Machine-learning estimates, not calculations

tetragonal BiOBr(001)/cubic K3OI(100) junction / surrogate r2SCAN+rVV10 / work of interfacial separation 0.48 J/m²
hexagonal Yb3Si5(10-11)/hexagonal Nb2GaC(0001) junction / surrogate r2SCAN+rVV10 / work of interfacial separation 3.4 J/m²
Pm-3m FeRh(110) on Pnma SrHfO3(001) / surrogate r2SCAN+rVV10 (remark: this method failed a lab check: work of separation) / work of interfacial separation 1.73 J/m²
tetragonal Ta2Si(211)/cubic LaB6(111) junction / surrogate r2SCAN+rVV10 / work of interfacial separation 2.84 J/m²